Estimates for ideal, clean interfaces

Within ML-estimated r2SCAN+rVV10, P213 PtAl(111)/Pm-3m LaB6(111) is found to have an interfacial work of separation of 2.3 J/m^2. P42/mnm GeO2(110)/P63/mmc MoS2(0001) was studied in ML-estimated r2SCAN+rVV10, where its interfacial work of separation equals 0.4 J/m^2. Within ML-estimated r2SCAN+rVV10, C2/m Nb2Se(100)/Fm-3m NaI(100) (remark: this method failed a lab check: work of separation) is found to have an interfacial work of separation of 0.5 J/m^2. Within ML-estimated r2SCAN+rVV10, Fm-3m SrO(100) on P42/mnm MgH2(100) is found to have an interfacial work of separation of 0.6 J/m^2. F-43m BeS(110)/I4/mmm Sr4P2O(101) was studied in ML-estimated r2SCAN+rVV10, where its interfacial work of separation equals 0.6 J/m^2. Within ML-estimated r2SCAN+rVV10, Pb(111) on a ZnF2(110) substrate (remark: this method failed a lab check: a work of adhesion's change between two substrates) is found to have an interfacial work of separation of 0.4 J/m^2. Within ML-estimated r2SCAN+rVV10, Fm-3m Co2MnSi(111) on Pnnm CrB4(100) is found to have an interfacial work of separation of 5 J/m^2. I4/m Nb4N5(100)/P4/mcc NbTe4(100) was studied in ML-estimated r2SCAN+rVV10, where its interfacial work of separation equals 1.1 J/m^2. Within ML-estimated r2SCAN+rVV10, Fm-3m NbC(100) on I41md NbP(101) is found to have an interfacial work of separation of 2.2 J/m^2. P63/mmc Ti3Al(0001) on R-3m Bi3Se4(0001) was studied in ML-estimated r2SCAN+rVV10, where its interfacial work of separation equals 2.8 J/m^2. R-3 MgPSe3(0001) on P63mc AlN(0001)A was studied in ML-estimated r2SCAN+rVV10, where its interfacial work of separation equals 0.4 J/m^2. I41/amd WB(001) on Immm K2PtS2(001) was studied in ML-estimated r2SCAN+rVV10 (remark: this method failed a lab check: work of separation), where its interfacial work of separation equals 0.5 J/m^2. Within ML-estimated r2SCAN+rVV10, Fm-3m Pd(111)/Pm-3n Nb3Sn(110) is found to have an interfacial work of separation of 5.4 J/m^2. Within ML-estimated r2SCAN+rVV10, I-42m Cu2CdSnTe4(001)/P63mc BeO(10-10) is found to have an interfacial work of separation of 0.4 J/m^2. P-3m1 Sc2C(0001)/Pmn21 TaIrTe4(001) was studied in ML-estimated r2SCAN+rVV10, where its interfacial work of separation equals 1.8 J/m^2. Within ML-estimated r2SCAN+rVV10, P63/mmc Hf(10-10)/P63/mmc Ti(0001) is found to have an interfacial work of separation of 4 J/m^2.